Within ML-r²SCAN, a dilute Zn solute in A15 tungsten is found to have a heat of solution from its element of 0.99 eV. Sn/Si0.5Ge0.5, strained to Si0.25Ge0.75 (001) was studied in ML-HSE06 + spin-orbit coupling (remark: this method failed a lab check), where its hole barrier from the first layer into the second equals 0.54 eV. Zr3Pd [Pm-3n] was studied in ML-r²SCAN, where its bulk modulus equals 119 GPa. Si2SeS3 [I-42d] was studied in ML-r2SCAN and r2SCAN+rVV10, where its static permittivity equals 6.17. Within ML-r2SCAN+rVV10, Mg2SnSiP4 [I-4] is found to have a bulk modulus of 71 GPa. Within ML-r2SCAN+D3, Ga15Sb45Se40 glass (at.%) (remark: a learned potential made the glass) is found to have a formation energy of -0.22 eV/atom. Within ML-HSE06, TlCrTa2O8 [C2] is found to have a predicted band gap of 2.77 eV. Ca2Ta2O7 (calcium pyrotantalate) [Cc] was studied in ML-r²SCAN, where its static permittivity equals 54.4. The (111) surface plane of HoAl2Ga2SnBi [Cmmm] was studied in ML-r²SCAN, where its surface energy equals 0.63 J/m2. Within ML-r²SCAN, the (10-14) surface plane of Cs23BaTm7I4Cl42 [R-3] is found to have a surface energy of 0.17 J/m2. Within ML-HSE06, Y2AlFe4As4 [P3] is found to have a predicted band gap of 0.00 eV. A dilute Ba solute in fcc gold was studied in ML-r²SCAN, where its heat of solution from its element equals -0.27 eV. Within ML-r2SCAN+rVV10, amorphous Hf65La22Co13 oxide (remark: a learned potential made the glass) is found to have a Young's modulus of 122 GPa. YZn(110) on TaSb2(10-1) was studied in ML-r2SCAN+rVV10 (remark: this method failed a lab check), where its work of separation equals 1.91 J/m². Migration of the silver vacancy in AgUO2(AsO3)3 [C2/c] (ion charge: 1, path: the easiest) was studied in ML-HSE06 on a learned potential's paths, where its migration barrier equals 1.44 eV. Within ML-r²SCAN, ScMoB3 [Cmcm] is found to have a shear modulus of 224 GPa.